Predictions of a model fitted to DFT for known or invented materials.

[ML-r2SCAN] CuMgO2 (space group P2_1/m), Cu–Mg antisite pair, charge: 0: energy to exchange two nearby atoms = 0.9 eV
[ML-r2SCAN with hybrid band edges] 4H-SiC covered by a-LuTaO4 (remark: a learned potential made the glass; this method failed a lab check): electron barrier = 0.4 eV
[ML-r2SCAN, quasi-harmonic to first order] Mg2O4Pb (space group Pbam): mean linear thermal expansion at 300 K by r2SCAN = 12 10⁻⁶/K
[ML-r2SCAN] amorphous B9Sb9Se82 (remark: a learned potential made the glass): static dielectric constant = 11
[ML-r2SCAN+rVV10] MgY3As4 (space group P2/c): estimated band gap = 0.0 eV
[ML-HSE06] Fr4SrCaH8 (space group I4/mmm): estimated band gap = 3.4 eV
[ML-r2SCAN+rVV10] Fm-3m Ca(110) on Immm LiC(101) (remark: this method failed a lab check): work of separation = 0.7 J/m²
[ML-r2SCAN+rVV10 with HSE06 band edges] Fm-3m NaI(110) on Fm-3m LaP(100): valence offset (film less substrate) = -2.2 eV
[ML-r2SCAN] Au2Cs2O12SrZn7(130) surface (space group P1): surface energy = 0.8 J/m2
[ML-r2SCAN] amorphous Ga20As15Se65 (remark: a learned potential made the glass): static dielectric constant = 12
[ML-r2SCAN+rVV10] Ga3PTeSe2 (space group Cm), at 300 K: isotopically pure lattice thermal conductivity = 8 W/(m K)
[ML-r2SCAN] SrZr13Re2Ag4Sn2 (space group C2/m): formation energy = -0.2 eV/atom